1. Li2CuGeS4 (I-42m): ML-r2SCAN+rVV10 elastic constant C<sub>33</sub> 64 GPa
2. SrScSb<sub>2</sub> (R-3m): ML-r2SCAN+rVV10 elastic constant C<sub>33</sub> 69 GPa
3. Ga<sub>2</sub>Se<sub>2</sub>S (Imm2): ML-r2SCAN+rVV10 elastic constant C<sub>33</sub> 58 GPa
4. Lu5Si4B6Os5 (Pm): ML-DFT (r2SCAN) elastic constant C<sub>33</sub> 336 GPa
5. Sr<sub>2</sub>AgErS<sub>4</sub> (P2/m): ML-r2SCAN+rVV10 elastic constant C<sub>33</sub> 103 GPa
6. Ta<sub>4</sub>ReSi<sub>2</sub>As (I4/mcm): ML-DFT (r2SCAN) elastic constant C<sub>33</sub> 359 GPa
7. CaTi<sub>3</sub>Zn<sub>3</sub>GeO<sub>12</sub> (P-1): ML-r2SCAN+U elastic constant C<sub>33</sub> 252 GPa
8. Li<sub>3</sub>V<sub>4</sub>O<sub>12</sub> (P1): ML-DFT (r2SCAN) elastic constant C<sub>33</sub> 89 GPa
9. La<sub>10</sub>Al<sub>15</sub>Ga<sub>3</sub>Sn<sub>2</sub> (P4<sub>2</sub>/n): ML-DFT (r2SCAN) elastic constant C<sub>33</sub> 118 GPa
10. TiPdAu<sub>6</sub> (C2/m): ML-DFT (r2SCAN) elastic constant C<sub>33</sub> 209 GPa
11. Ti4Sn4NO (P63/mmc): ML-DFT (r2SCAN) elastic constant C<sub>33</sub> 187 GPa
12. CsLa<sub>2</sub>VO<sub>6</sub> (P2<sub>1</sub>/c): ML-DFT (r2SCAN) elastic constant C<sub>33</sub> 118 GPa
13. Si<sub>9</sub>H<sub>8</sub>AgF<sub>5</sub>O<sub>3</sub>S<sub>2</sub> (P2<sub>1</sub>): ML-r2SCAN+rVV10 elastic constant C<sub>33</sub> 21 GPa
14. PdNbGe<sub>2</sub>Sb<sub>2</sub> (P4mm): ML-DFT (r2SCAN) elastic constant C<sub>33</sub> 215 GPa
15. Y30Sb15P7Se7 (C2/c): ML-r2SCAN+rVV10 elastic constant C<sub>33</sub> 125 GPa
16. MnPtS<sub>4</sub> (C2/m): ML-r2SCAN+rVV10 elastic constant C<sub>33</sub> 144 GPa
17. MgH<sub>10</sub>As<sub>4</sub>O<sub>16</sub> (P-1): ML-r2SCAN+rVV10 elastic constant C<sub>33</sub> 63 GPa
18. TiGe<sub>3</sub>Se<sub>6</sub> (I-4m2): ML-DFT (r2SCAN) elastic constant C<sub>33</sub> 26 GPa
19. Cu<sub>2</sub>P<sub>7</sub> (Imma): ML-DFT (r2SCAN) elastic constant C<sub>33</sub> 149 GPa
20. Pd<sub>4</sub>CoGa<sub>5</sub> (P4/mmm): ML-DFT (r2SCAN) elastic constant C<sub>33</sub> 195 GPa
21. Ti<sub>14</sub>Fe<sub>23</sub>TcPd<sub>14</sub> (P-1): ML-DFT (r2SCAN) elastic constant C<sub>33</sub> 248 GPa
22. Mg<sub>3</sub>Si<sub>2</sub> (P4<sub>3</sub>2<sub>1</sub>2): ML-DFT (r2SCAN) elastic constant C<sub>33</sub> 109 GPa
23. BaNd<sub>2</sub>Au<sub>3</sub> (Cmmm): ML-DFT (r2SCAN) elastic constant C<sub>33</sub> 89 GPa
24. Sr<sub>3</sub>Se<sub>2</sub>Bi<sub>3</sub> (P6<sub>3</sub>/mcm): ML-r2SCAN+rVV10 elastic constant C<sub>33</sub> 66 GPa
25. Fe<sub>2</sub>Cr<sub>2</sub>Sb<sub>2</sub>O<sub>9</sub> (Pbam): ML-DFT (r2SCAN) elastic constant C<sub>33</sub> 227 GPa
26. BaScGe<sub>4</sub>N<sub>7</sub> (C2/m): ML-DFT (r2SCAN) elastic constant C<sub>33</sub> 295 GPa
27. Mg<sub>16</sub>Sc<sub>16</sub>Cu<sub>21</sub>Ir<sub>3</sub> (P2<sub>1</sub>/m): ML-DFT (r2SCAN) elastic constant C<sub>33</sub> 118 GPa
28. Ni<sub>2</sub>TeO (Pbcm): ML-r2SCAN+rVV10 elastic constant C<sub>33</sub> 108 GPa
29. Sr<sub>20</sub>Sb<sub>6</sub>IrPdN<sub>5</sub> (C2/c): ML-r2SCAN+rVV10 elastic constant C<sub>33</sub> 77 GPa
30. Zr<sub>3</sub>As<sub>2</sub>P (P-3m1): ML-DFT (r2SCAN) elastic constant C<sub>33</sub> 194 GPa
31. Na2Sb4O11 (C2/m): ML-DFT (r2SCAN) elastic constant C<sub>33</sub> 190 GPa
32. Ru<sub>2</sub>P<sub>2</sub>Se (P2<sub>1</sub>): ML-r2SCAN+rVV10 elastic constant C<sub>33</sub> 355 GPa